Learned estimates of DFT results for known or invented materials (not calculations)

KHoO2 [R-3m], at 300 K / ML-DFT (r2SCAN) / isotopically pure lattice thermal conductivity 9.4 W/(m K)
Sr2PbZrO6 [#14] / ML-DFT (r2SCAN) / mean lattice thermal conductivity with one isotope of each element at 300 K by the Boltzmann equation in r2SCAN 3.4 W/(m K)